Estimates for ideal, clean interfaces

I4/mmm In(001) on I4/mmm Sr4As2O(001)
functional: ML-estimated r2SCAN+rVV10
remark: this method failed a lab check: work of separation
work of separation: 0.86 J/m²

MoSi2-type TaNi2(110)/trigonal CaI2(0001)
functional: ML-estimated r2SCAN+rVV10
remark: this method failed a lab check: work of separation
work of separation: 0.45 J/m²

Fm-3m K2PdCl6(111) on P41212 SiO2(001)
functional: ML-estimated r2SCAN+rVV10
work of separation: 0.93 J/m²

tetragonal Mo5Si3(101)/tetragonal Ir3Si(101)
functional: ML-estimated r2SCAN+rVV10
work of separation: 4.79 J/m²

cubic ZrB12(100)/orthorhombic Rh2O3(100)
functional: ML-estimated r2SCAN+rVV10
remark: this method failed a lab check: work of separation
work of separation: 3.95 J/m²

orthorhombic RuGa2(001)/rhombohedral RbNdS2(10-14)
functional: ML-estimated r2SCAN+rVV10
work of separation: 0.87 J/m²

fcc Cu(100)/orthorhombic Cr3C2(101)
functional: ML-estimated r2SCAN+rVV10
work of separation: 3.39 J/m²

cubic LiCl(100)/scheelite-type HfGeO4(001)
functional: ML-estimated r2SCAN+rVV10
work of separation: 0.86 J/m²

Ti-terminated CaTiO3(010)/Fe(110) interface
functional: ML-estimated r2SCAN+rVV10
remark: this method failed a lab check: a work of adhesion's change between two substrates
work of separation: 2.02 J/m²

hexagonal Zr3Al3C5(0001)/tetragonal Ti3Ge(101)
functional: ML-estimated r2SCAN+rVV10
work of separation: 2.68 J/m²

rhombohedral SrCN2(01-12)/cubic ZnSe(110)
functional: ML-estimated r2SCAN+rVV10
work of separation: 0.86 J/m²

OsO2(101)/Pt(111) interface
functional: ML-estimated r2SCAN+rVV10
remark: this method has passed no lab check, and failed one on pairs that react
work of separation: 2.15 J/m²